Machine-learning estimates, not calculations

surrogate HSE06 gives the W_Hf-Fe_i complex in polar orthorhombic HfO2 a binding energy (attraction positive) for W_Hf(+1) + Fe_i(+1) → W_Hf–Fe_i(+2) of 0.3 eV.

ML-estimated HSE06 gives the +2 state of Si-site S with an adjacent Si vacancy in 4H-SiC a migration barrier of 6.46 eV.